This document contains no calculations or measurements, only machine-learned estimates of what each named method would give. Some random noise has been added.

For the 1NN complex of a single C interstitial with the Hf-on-C substitution in C (Fd-3m), the ML-estimated HSE06 neutral-pair binding energy (positive when the pair is more stable than its separate neutral parts) is 2.17 eV.
Entry for one La atom in place of a host Ge atom and S at an interstitial site in adjacent positions in the germanium lattice: ML-estimated HSE06 pair stabilization energy (energy saved by combining two neutral defects into a neutral complex) = about 2.17 eV.
Density functional theory with ML-estimated r2SCAN puts the segregation energy (dopant energy at the best interface site minus that inside the semiconductor) for Zn substituting for Ge at the Ge(001) face beneath a layer of Sc5Si3 (Mn5Si3 type) (remark: an idealized interface) at -1.07 eV.
The energy of segregation (dopant at the optimal interface site minus dopant in the semiconductor) for the Ti interstitial sitting between the Mo film and the Si(001) surface (remark: an idealized interface), according to ML-estimated r2SCAN, is about -1.60 eV.
Result for Cr(110)/rock salt-type MgO(001) with 8.8e14 O atoms per square centimetre between film and substrate (remark: this method failed a lab check: a work of adhesion's change between two substrates), ML-estimated r2SCAN+rVV10 level, work of separation (relaxed separated slabs minus the joined interface, per unit area, with the impurity on its preferred side): about 0.84 J/m2.
System: the nearest-neighbour configuration of the N_Ge substitutional defect and a single C atom replacing Ge in Ge (remark: all defects neutral); functional: ML-estimated HSE06; pairwise binding energy: 0.4 eV.
Here the pairwise binding energy for the Al-on-Ce substitution and the Pd_i defect on neighbouring sites in CeO2 (remark: all defects neutral) is given by ML-estimated HSE06 as 3.5 eV.
In this work, the segregation energy per atom (most stable interface position minus a position inside the semiconductor) for one Ge atom in place of a host Si atom at the plane of contact between amorphous Zr0.9Al0.1O1.95 and Si(001) (remark: an idealized interface; a learned potential made the glass) at the ML-estimated r2SCAN level is about -0.13 eV.
Note on the In(101)/C-ended W2C(110) (ζ-Fe2N structure) junction incorporating F impurities at 5.0e14 cm⁻² (remark: not checked against measurements): relaxed separation work (lower of the values for leaving the impurity on the film or on the substrate) with ML-estimated r2SCAN is 0.72 J/m².
The ML-estimated r2SCAN+rVV10 value of the relaxed work of separation (cost per unit area of detaching the film, with the impurity on the more favourable face) for the Al3Sc(111)/C49-type TiSi2(001) stack with a sheet density of 1.2e15 C atoms per cm² between the layers (remark: this method has passed no lab check, and failed one on pairs that react) is about 2.3 J/m2.
The ML-estimated HSE06 prediction for the association energy (energy released on pairing, with all species neutral) of a pair of adjacent defects in SiGe, ordered as zinc blende (the real alloy is random) comprising the P-on-Ge substitution and Ag at a site normally held by Si is 1.9 eV.
Method: ML-estimated r2SCAN; property: interfacial segregation energy; structure: the PdSn4/Si(110) heterointerface hosting the Zr interstitial (remark: an idealized interface); value: -2.7 eV.
The ML-estimated HSE06 data give the pair binding energy (energy of the isolated neutral defects minus that of the neutral pair) for the first-neighbour pair formed by As substituting for Mo and an adsorbed Ta atom in monolayer MoSe2 as 3.8 eV.
